Machine-learning estimates for known or invented materials

* Rb6BaSi8O20 in P4/mbm: ML-r2SCAN with spin–orbit coupling conduction-band spin-splitting coefficient α 0.0000 eV Å
* BaSF in C2/m, #12: ML-r2SCAN with spin–orbit coupling conduction-band spin-splitting coefficient α 0.0000 eV Å
* ScTaO3S in P2/c: ML-r2SCAN with spin–orbit coupling conduction-band spin-splitting coefficient α 0.0000 eV Å
* ordered Cs₀.₅K₀.₅Ge₇P₁₅ in C2, #5: ML-r2SCAN with spin–orbit coupling conduction-band spin-splitting coefficient α 0.0889 eV Å
* Co₈H₈I₂Ge₄Pd in P-1, #2: ML-r2SCAN with spin–orbit coupling conduction-band spin-splitting coefficient α 0.0000 eV Å
* Na₂PtS₂ in P2/m, #10: ML-r2SCAN with spin–orbit coupling conduction-band spin-splitting coefficient α 0.0000 eV Å
* K5LiP2 in P63/mmc: ML-r2SCAN with spin–orbit coupling conduction-band spin-splitting coefficient α 0.0000 eV Å
* CsSb(SO₄)₂ in R32, #155: ML-r2SCAN with spin–orbit coupling conduction-band spin-splitting coefficient α 0.1439 eV Å